These calculated values have been blurred a little, so none is exact

approximate HSE06 hybrid DFT run on GaN, S–Sn defect pair (S(N)–Sn(Ga)) finished: (2+/1+) defect level above the top of the valence band = 3.48 eV
approximate HSE06 hybrid DFT run on 4H-SiC, vacancy–vacancy defect pair (V(C)–V(C)) finished: (1-/2-) defect level above the top of the valence band = 2.38 eV
approximate HSE06 hybrid DFT run on monoclinic ZrO₂ (No. 14), Ge–N defect pair (Ge(Zr)–N(O)) finished: (4+/3+) defect level above the top of the valence band = 0.83 eV
approximate HSE06 hybrid DFT run on quartz (SiO₂) (No. 154), Zr–vacancy defect pair (Zr(Si)–V(Si)) (remark: Zr_Si–v_Si can rearrange into a lower defect) finished: (0/1-) defect level above the top of the valence band = 2.22 eV